- FrLi3S2 (space group C2/m), Li vacancy: ML-HSE06 (remark: further charges may be stable) acceptor ionization energy (0/−) 0.7 eV
- KFeSe$_2$ (space group No. 36), point defect Se$_{\mathrm{Fe}}$: ML-DD-RSH-CAM (remark: further charges may be stable) acceptor ionization energy (0/−) 1.4 eV